Predictions of a model fitted to DFT (not simulated directly).

| Crystal | Symmetry | Method | Mean interband ε2 from 800 to 2500 nm |
|---|---|---|---|
| tetragonal ordered LaSr$_{0.5}$Ca$_{0.5}$ | P4mm | ML-r2SCAN | 41 |
| rhombohedral Ca$_2$RhP | R3m | ML-r2SCAN+rVV10 | 17 |
| monoclinic Sr$_2$AgNi | P2$_1$/m | ML-r2SCAN | 23 |
| tetragonal Eu$_3$Al$_{24}$CuGe$_2$Pd$_6$ | P4mm | ML-r2SCAN | 40 |
| HoCo4Al8 | I4/mmm, no. 139 | ML-r2SCAN | 39 |
| La3Ir2PtZn3 | R3 | ML-r2SCAN | 42 |
| Ni3Pd2Si5 | P21/c | ML-r2SCAN | 25 |
| orthorhombic Ba$_2$In$_3$Bi$_4$ | Cmce | ML-r2SCAN+rVV10 | 38 |
| hexagonal Y$_2$Zn$_6$Sn$_3$ | P$\bar{6}$2m | ML-r2SCAN | 27 |
| Au8Zn | Immm | ML-r2SCAN | 18 |
| LaNi3Si2 | P6/mmm | ML-r2SCAN | 25 |
| ZrRh3Pd2 | P4mm | ML-r2SCAN | 63 |